Rough figures, taken from calculations and perturbed at random.

Using approximate HSE06, we find that the binding energy of the complex (positive if bound) for neutral defects for a complex of molybdenum incorporated on the tungsten sublattice and nitrogen incorporated on the sulfur sublattice in 2H-tungsten disulfide is about -0.22 eV.
For a complex of zirconium incorporated on the yttrium sublattice and the oxygen self-interstitial in cubic yttrium oxide, approximate HSE06 gives the binding energy of the complex (positive if bound) for neutral defects as about 2.96 eV.
In the case of a complex of aluminum incorporated on the silicon sublattice and aluminum incorporated on the silicon sublattice in hafnon (hafnium silicate), the binding energy of the complex (positive if bound) for neutral defects from approximate HSE06 is 0.4 eV.
Using approximate HSE06, we find that the binding energy of the complex (positive if bound) for neutral defects for a complex of boron incorporated on the carbon sublattice and phosphorus incorporated on the silicon sublattice in 4H-silicon carbide (P63mc) is about 3.54 eV.
If approximate HSE06 is used for a complex of fluorine incorporated on the oxygen sublattice and a fluorine interstitial in monoclinic zirconia (P21/c) (remark: F_O–F_i can rearrange into a lower defect; the host may rearrange around F_i(0); F_i can rearrange into a lower defect), the resulting binding energy of the complex (positive if bound) for neutral defects is about 4.10 eV.
The approximate HSE06 result for the binding energy of the complex (positive if bound) for neutral defects of Zn on Ga's site next to interstitial H in β-Ga2O3 (C2/m) is 4.26 eV.
Applied to a complex of phosphorus incorporated on the silicon sublattice and antimony incorporated on the silicon sublattice in zinc-blende SiGe (F-43m, an ordered alloy) (remark: P_Si(+1) can rearrange into a lower defect), approximate HSE06 gives the binding energy of the complex (positive if bound) for neutral defects as 0.29 eV.
We report the approximate HSE06 binding energy of the complex (positive if bound) for neutral defects for a complex of copper incorporated on the zinc sublattice and tin incorporated on the zinc sublattice in wurtzite zinc oxide (P63mc) as 0.44 eV.
[approximate HSE06] The binding energy of the complex (positive if bound) for neutral defects for a complex of silicon incorporated on the hafnium sublattice and silicon incorporated on the hafnium sublattice in polar orthorhombic hafnium oxide (Pca21) is 1.14 eV.
Within the approximate HSE06 approximation, the binding energy of the complex (positive if bound) for neutral defects for N on O's site next to a vacancy of O in MgO (Fm-3m) takes the value 2.1 eV.
The value we adopt for the approximate HSE06 binding energy of the complex (positive if bound) for neutral defects of a complex of zirconium incorporated on the hafnium sublattice and an oxygen-site vacancy in polar orthorhombic hafnium oxide (Pca21) is 0.4 eV.
For a complex of boron incorporated on the germanium sublattice and phosphorus incorporated on the silicon sublattice in zinc-blende SiGe (an ordered alloy) (remark: P_Si(+1) can rearrange into a lower defect), approximate HSE06 gives the binding energy of the complex (positive if bound) for neutral defects as about 1.6 eV.
